# Approximate values from a learned model for possibly hypothetical materials (not first-principles results)

We ran ML-HSE06 + SOC on the SiGe (25% Ge)/SiGe (6.25% Ge) heterojunction, pseudomorphic on Ge(110) (remark: this method failed a lab check) and found that its hole barrier from the first layer into the second is 0.09 eV.